A fitted model's guesses:

With ML-HSE06, we obtain for a-As₀.₈₁Te₀.₀₆Se₀.₁₃ (remark: a learned potential made the glass) a predicted bandgap energy with band tails omitted of 1.66 eV.
With ML-r2SCAN, we obtain for Cu2CdSiTe2O2 (space group C2) a low-frequency dielectric constant of 13.0.
With ML-r2SCAN+rVV10 with HSE06 band edges, we obtain for single-layer WSe₂ supported on Rh(110) (remark: this method failed a lab check) an electron injection barrier of 0.92 eV.
With ML-r2SCAN, we obtain for LaPtRuGaSn (space group P4/nmm) an intraband plasma frequency of 3.75 eV.
Calculations on P4₂/mnm SnO₂(100) on a F4̄3m GaSb(100) substrate with ML-r2SCAN+rVV10 (remark: this method failed a lab check) yield a work of separation of 1.20 J m⁻².
Calculations on the (0 0 1) Zr₂Ti₄GaB₂C₃ surface (space group Pm) with ML-r2SCAN yield an energy of adsorption of NH₃ (r²SCAN meta-GGA) of -1.46 eV.
With ML-r2SCAN, we obtain for InGaSb₂O₆ (space group C2/c) a Tr(κ_L)/3 of the isotopically pure material at 300 K (BTE, r2SCAN functional) of 3.04 W/mK.
Calculations on C₃H₃KN₁₀O₂ (space group P1̄) with ML-r2SCAN+rVV10 yield a CBM effective mass of 13.5 m0.